Estimated by a model fitted to DFT

| compound | space group | case | method | remark | result |
|---|---|---|---|---|---|
| monoclinic HfO2 | P21/c | Ti substitutional on Hf paired with vanadium in an interstitial position | ML-estimated HSE06 | shallow levels aren't counted | (−3/−2) triple acceptor level below the conduction band 0.01 eV |
| 4H-SiC | P63mc | nearest-neighbour pair of the B-on-C substitution and an extra Cr atom between lattice sites | estimated HSE06 | - | binding energy associated with B_C(-1) + Cr_i(+1) → B_C–Cr_i(0) 1.11 eV |
| Hf0.5Zr0.5O2 in hafnia's polar orthorhombic form, with Hf and Zr in alternate (001) planes | - | one Si atom in place of a host Hf atom paired with Mg occupying one Zr site at nearest-neighbour distance | estimated HSE06 | shallow levels aren't counted | 0/-2 level below the conduction band minimum 4.08 eV |
| ZnO | - | interstitial Cr atom, q = +1, wurtzite | ML-predicted HSE06 | - | long-range migration barrier 0.7 eV |
| m-ZrO2 | - | Ta on Zr's site next to interstitial N | estimated HSE06 | - | binding energy for Ta_Zr(+1) + N_i(+1) → Ta_Zr–N_i(+2) -0.09 eV |
| sapphire (Al2O3) | - | Li_Al-F_i complex | surrogate HSE06 | - | binding energy evaluated at mid-gap -0.47 eV |
| wurtzite GaN | - | Ge substituting for Ga next to Sr at a Ga site | surrogate HSE06 | shallow levels aren't counted | thermodynamic +1/0 level above the valence band 0.36 eV |
| hexagonal La2O3 | - | interstitial Cu in the first coordination shell of the Te_O substitutional defect | ML-HSE06 | - | energy lowering upon pairing, Te_O(0) + Cu_i(+1) → Te_O–Cu_i(+1) 0.6 eV |
| silicon | - | Au on the Si sublattice paired with the Cl_Si substitutional defect at nearest-neighbour distance | estimated HSE06 | - | binding energy with pair and constituents neutral 2.66 eV |
| InGaZnO4 | P2/m | nearest-neighbor pair of calcium replacing a zinc atom and an Al_Ga substitution, an ordered alloy | ML-estimated HSE06 | - | pair binding energy at total charge +1 0.02 eV |
| wurtzite AlN | - | extra C atom between lattice sites in the first coordination shell of the Si_Al substitutional defect | surrogate HSE06 | - | complex binding energy, Si_Al(+1) + C_i(-1) → Si_Al–C_i(0) 1.25 eV |
| monoclinic Ga2O3 | - | Mo_Ga-Li_i pair | surrogate HSE06 | - | energy lowering upon pairing, Mo_Ga(+1) + Li_i(+1) → Mo_Ga–Li_i(+2) -0.35 eV |